Properties predicted by machine learning for materials that may not exist (not first-principles results).

When the point defect As(P) in CaGeAsP (space group Cc) (at the chemical potential limit most favorable to the defect) is calculated with ML-r²SCAN with HSE06 band edges (remark: further charges may be stable), the formation energy with Fermi level in mid gap is 0.1 eV. When a dilute Ba solute in Ga (space group I41/amd) is calculated with ML-r²SCAN, the heat of solution from its element is 1.2 eV. When amorphous Hf92Si4Lu4 oxynitride with 36% N is calculated with ML-r²SCAN (remark: a learned potential made the glass), the static dielectric constant is 23. When bilayer AlOBr is calculated with ML-r²SCAN+rVV10 (remark: this method failed a lab check), the work of separation is 0.22 J/m².